Zn2TiO3Br2 [No. 56], bromine vacancy hopping, ion charge: -1, path: the easiest by ML-HSE06 on a learned potential's paths => migration barrier 0.75 eV
yttrium disilicide [No. 62], yttrium vacancy hopping, path: the easiest by ML-r²SCAN on a learned potential's paths => migration barrier 1.72 eV
calcium aluminum rhodium oxide CaAlRhO4 [No. 62], oxygen vacancy hopping, ion charge: -2, path: the easiest by ML-HSE06 on a learned potential's paths => migration barrier 1.18 eV
magnesium tantalum vanadium oxide MgTa2VO6 [No. 1], vanadium vacancy hopping, ion charge: 2, path: the easiest by ML-HSE06 on a learned potential's paths => migration barrier 1.70 eV
Ag6Ga2Al3 intermetallic [No. 166], interstitial gallium diffusion, path: the easiest by ML-r²SCAN on a learned potential's paths => migration barrier 0.25 eV
MgGa2TiO6 [P2/c], Ga migration by the vacancy mechanism, charge: 3, path: the easiest by ML-r²SCAN on a learned potential's paths => migration barrier 1.41 eV
barium niobium sulfide BaNb2S6 [No. 55], barium vacancy hopping, ion charge: 2, path: the easiest by ML-r²SCAN on a learned potential's paths => migration barrier 1.45 eV
Mg6Sn3HgBi4Se19 [P-3m1], Bi migration by the interstitial mechanism, charge: 2, path: the easiest by ML-HSE06 on a learned potential's paths => migration barrier 1.06 eV
gallium aluminum oxide GaAlO3 [No. 155], oxygen vacancy hopping, ion charge: -2, path: the easiest by ML-r²SCAN on a learned potential's paths => migration barrier 1.62 eV
MnGa2S4 [Pm], S migration by the interstitial mechanism, path: the easiest by ML-r²SCAN+rVV10 on a learned potential's paths => migration barrier 0.56 eV
indium tungsten oxide In6WO12 [No. 148], indium vacancy hopping, ion charge: 3, path: the easiest by ML-HSE06 on a learned potential's paths => migration barrier 1.91 eV
Ba2C3 [Cmce], Ba migration by the vacancy mechanism, charge: 2, path: the easiest by ML-r²SCAN on a learned potential's paths => migration barrier 0.79 eV
Mg8Se7S [No. 216], interstitial magnesium diffusion, ion charge: 2, path: the easiest by ML-HSE06 on a learned potential's paths => migration barrier 1.02 eV
CuInSn2 intermetallic [No. 122], copper vacancy hopping, ion charge: 1, path: the easiest by ML-r²SCAN on a learned potential's paths => migration barrier 1.25 eV
gadolinium thulium titanium oxide Gd6Tm4Ti10O35 [No. 8], gadolinium vacancy hopping, ion charge: 3, path: the easiest by ML-r²SCAN on a learned potential's paths => migration barrier 3.13 eV
Cu2SiTe3 [Cc], Cu migration by the vacancy mechanism, charge: 1, path: the easiest by ML-HSE06 on a learned potential's paths => migration barrier 0.68 eV
Co2NiGa intermetallic [No. 123], interstitial gallium diffusion, path: the easiest by ML-r²SCAN on a learned potential's paths => migration barrier 0.45 eV
sodium orthotantalate [No. 62], interstitial oxygen diffusion, ion charge: 1, path: the easiest by ML-r²SCAN on a learned potential's paths => migration barrier 0.62 eV
BW7 [No. 229], tungsten vacancy hopping, path: the easiest by ML-r²SCAN on a learned potential's paths => migration barrier 2.38 eV
TbMn2 intermetallic [No. 191], manganese vacancy hopping, path: the easiest by ML-r²SCAN on a learned potential's paths => migration barrier 0.82 eV
ruthenium monosilicide [No. 198], ruthenium vacancy hopping, path: the easiest by ML-HSE06 on a learned potential's paths => migration barrier 3.07 eV
CaZnNi [Pnma], Ni migration by the interstitial mechanism, path: the easiest by ML-r²SCAN on a learned potential's paths => migration barrier 0.46 eV
ruthenium monoboride [No. 141], boron vacancy hopping, path: the easiest by ML-r²SCAN on a learned potential's paths => migration barrier 0.88 eV
cubic lanthanum gallate, lanthanum vacancy hopping, ion charge: 3, path: the easiest by ML-r²SCAN on a learned potential's paths => migration barrier 4.43 eV